Within ML-r²SCAN+rVV10, Ra4PBr5 (Cc, #9) is found to have a valence band DOS mass of 8.2 m₀.
Within ML-r²SCAN+rVV10, Sr5SeS4 (C2/m, #12) is found to have a valence band DOS mass of 1.51 m₀.